According to ML-r2SCAN with hybrid band edges, a film of GexTi1−xO2 (x = 0.6) on monolayer WS2 (remark: a learned potential made the glass; this method failed a lab check) has an electron barrier of 0.61 eV. At the ML-r2SCAN with hybrid band edges level, a film of TixHf1−xO2 (x = 0.7) on InAlAs2 (remark: a learned potential made the glass; this method failed a lab check) shows an electron barrier of 0.62 eV.